ML estimates for possibly hypothetical materials (not calculations):

According to ML-r2SCAN, Ba2PtAuZn in P21/m has a permittivity at 633 nm (ε2) of 11.

According to ML-HSE06, the triclinic Rb₄B₉S₉(12-1) surface in #2 (from the bulk band edges) has an electron affinity of 1.4 eV.